Output of a DFT surrogate for real and hypothetical materials (not simulated directly).

Task: estimate the ML-r2SCAN+rVV10 result for rhodium(001) bonded to CuAl2-type dinickel boride (101) (remark: this method failed a lab check).
Answer: interface separation energy 4.82 J/m2

Task: estimate the ML-r2SCAN+rVV10 result for zinc(0001) bonded to rutile-type zinc fluoride (100) (remark: this method failed a lab check).
Answer: interface separation energy 0.31 J/m2